Wherever a method is named below, the value is a machine-learned estimate of what it would give, not a calculation or measurement. Some random noise has been added.

The ML-predicted HSE value of the pairing energy for neutral pair from neutral constituents (positive if bound) for copper replacing titanium complexed with germanium replacing titanium in rutile TiO2 is 0.15 eV.
With ML-predicted HSE, the binding energy E_b (isolated defects minus complex) for neutral defects for a defect pair of a Se atom occupying an O lattice site and an Y atom occupying a La lattice site in rhombohedral LaAlO3 (R-3c, #167) is about 1.30 eV.
[ML-predicted HSE] The interstitial detachment energy (cost of moving the added interstitial far from the cluster, all species neutral) for Mo at an interstitial site bound to a dopant-vacancy complex of composition Sb2V in silicon-I is 2.7 eV.
The ML-predicted HSE functional places the binding energy (positive if they attract) (between neutral defects) for the Be_In-Sb_P complex in ZB InP at 0.6 eV.
